# Neural-network predictions for materials that may not exist

compound; space group; case; theory; remark; result
MgMo₂O₇ (magnesium dimolybdate); No. 148; (101̄1) surface plane, from the bulk band edges; ML-r²SCAN; -; VBM depth below vacuum 9.21 eV
alpha-zinc thioaluminate; -; vanadium atom occupying an Al lattice site; ML-HSE06; further charges may be stable; (0/−) charge transition level above the VBM 2.39 eV
Sr2Ge; P42/mmc; at 300 K; ML-r²SCAN; -; kL (no isotope scattering) 1.63 W/mK
V₃Al₂B; No. 213; (110) surface plane; ML-r²SCAN; -; electron work function 4.36 eV
BL VNi₂TeSe; -; -; ML-r2SCAN+rVV10; this method failed a lab check; interlayer separation energy 0.389 J m⁻²
NaDyO₂; No. 141; temperature: 300; ML-r²SCAN; -; average LTC at 300 K excluding isotope scattering, from r2SCAN Boltzmann transport calculations 7.0 W/mK
Sr2GaGeP; P21/m; B on Ge's site; ML-r2SCAN+rVV10 with HSE06 band edges; further charges may be stable; (0/−) charge transition level above the VBM 0.19 eV
FeScF₆; No. 148; -; ML-r2SCAN+U and HSE06; -; electronic part of the relative permittivity (εel) 2.30
Tl2ZrBr6; R-3; -; ML-r2SCAN+rVV10; -; electron band mass 2.29 m₀
TeAsS; No. 198; -; ML-r²SCAN; -; bulk modulus B 19.5 GPa
bilayer CuBr(OH); -; -; ML-r2SCAN+rVV10; this method failed a lab check; interlayer separation energy 0.389 J m⁻²
GaNiO₃; No. 11; neutral Ni vacancy defect (VNi), under nickel-rich conditions; ML-r2SCAN+U; -; formation energy 5.20 eV